Bi(01-15) (R-3m) on a Si2N2O(110) (Cmc2_1) substrate
functional: ML-r²SCAN+rVV10 with HSE06 band edges
remark: this method failed a lab check
electron barrier: 4.29 eV

amorphous Bi84Ge16 oxide
functional: ML-r²SCAN with HSE06's shift
remark: a learned potential made the glass; this method failed a lab check
predicted Tauc gap: 3.24 eV

Hf(0001) on CaMoO4(112) (scheelite structure)
functional: ML-r²SCAN+rVV10
remark: this method failed a lab check
work of separation: 2.96 J/m²

C4H8AgNO3S2 [P2_1/c, #14]
functional: ML-HSE06
predicted band gap: 4.00 eV